Machine-learning estimates (not first-principles results)

Crystal & Symmetry & System & Theory & Remark & Result \\
\hline
Cu(111) on Ta3N5(011) (pseudobrookite structure) & - & - & ML-r2SCAN+rVV10 with HSE06 band edges & - & electron injection barrier 0.10 eV \\
monoclinic SrZn(OH)3Br & P21/m & calculated at 300 K & ML-r2SCAN+rVV10 & - & lattice contribution to thermal conductivity in the isotopically pure limit 1.71 W/(m K) \\
(W,B)O_x-inserted amorphous SiO2/HfO2 (inserted cations: 75% W, 25% B) & - & - & ML-r²SCAN & a learned potential made the glass; this method failed a lab check; the HfO2 is largely crystalline & Vth change -0.209 V \\
non-crystalline SnO2-HfO2 (molar ratio 54:46) & - & - & ML-r2SCAN+rVV10 & a learned potential made the glass & Young's modulus 137 GPa \\
β-In0.5Al1.5O3–β-In0.25Al0.75GaO3 heterointerface (substrate: β-Ga2O3(−201)) & - & - & an ML model of a dielectric-dependent hybrid + SOC & this method failed a lab check & hole barrier from the first layer into the second layer -0.10 eV \\
trigonal KInGa2Br8 & P-3m1 & - & ML-r2SCAN+rVV10 & - & effective mass of a hole (m*_h) 3.3 m_e \\
tetragonal RbLiTe(110) & P4/nmm & from the bulk band edges & ML-r²SCAN & - & ionization energy 4.24 eV \\
half-Heusler DyPtSb & - & substitutional Sn impurity at the Sb site (SnSb) & ML-r2SCAN with HSE06 band edges & further charges may be stable; 4f levels left out & trap level E_t − E_v (0/+1) 0.01 eV \\
monoclinic YB3O6(10-1) & P21 & from the bulk band edges & ML-HSE06 & - & ionization energy 8.08 eV \\
tetragonal BaSiO3(113) & P4mm & from the bulk band edges & ML-r²SCAN & - & ionization energy 5.05 eV \\
Zr2TiN3 & Immm & - & ML-r²SCAN & - & ΔE_f -1.90 eV/atom \\
Bi2IrGa2 & C2/m & - & ML-r²SCAN & - & bulk modulus B 60 GPa \\